# Predictions of a model fitted to DFT for possibly hypothetical materials (not simulated directly)

ordered YSb0.25As0.5P0.25 [No. 10] / ML-r²SCAN+rVV10 / Young's modulus E: 133 GPa
Sr3Ni2Sn4 [C2/m] / ML-r²SCAN+rVV10 / Young's modulus E: 70 GPa